{"compound": "hexagonal LuFe2", "space_group": "P6_3/mmc, no. 194", "method": "ML-r²SCAN", "intrinsic resistivity at 300 K [micro-ohm cm]": 38.3}
{"compound": "amorphous Si88In12 oxynitride with 16% N", "method": "ML-r²SCAN+rVV10", "remark": "a learned potential made the glass", "Young's modulus of elasticity [GPa]": 88}
{"compound": "SiO2", "space_group": "P3221", "system": "Al on Si's site", "method": "ML-HSE", "remark": "further charges may be stable", "acceptor level (0/−) above Ev [eV]": 1.33}
{"compound": "orthorhombic Y2MgCu2PdRh18", "space_group": "Pmm2, no. 25", "method": "ML-r²SCAN", "bare plasma frequency ωpl [eV]": 3.78}
{"compound": "tetragonal Hf3Si2", "space_group": "P4/mbm, no. 127", "system": "(110) facet", "method": "ML-RPBE", "ΔE_ads(OH) at the RPBE level [eV]": -2.21}
{"compound": "Ba3Ca on a-ZrO2", "method": "ML-r²SCAN", "remark": "a learned potential made the glass; this method failed a lab check", "effective gate work function φm,eff [eV]": 3.55}
{"compound": "BeO(0001)A [P6_3mc]/Cu(111) [Fm-3m] interface, lattice match 4", "method": "ML-r²SCAN+rVV10", "remark": "this method failed a lab check", "work of separation (WoS) [J/m²]": 1.44}
{"compound": "C7H14F3O3STe2", "space_group": "P-1", "system": "H and O on each other's sites, charge: 0", "method": "ML-r²SCAN", "site-exchange energy for two neighboring atoms [eV]": 1.52}